Estimates, from a fitted model

# ML-estimated band-gap energy [eV]; ML-estimated average volume per atom [Å³]
As2 Sr2 Tl1 | 0.49 29.2
Dy3 In1 Se6 | 1.7 25.7
Eu1 O8 Tb1 V2 | 3.1 13.83
Ba1 S3 Sm1 | 2.4 26.8
Cs2HgS2 | 3.3 37.2
rhombohedral Cu1.8S0.95O0.05 (R-3m) | 2.2 15.22
Cs2InRb0.01Ag0.99Br6 | 2.3 33.7
Ba2Zn0.2B2S5.12O0.08 | 3.5 23.9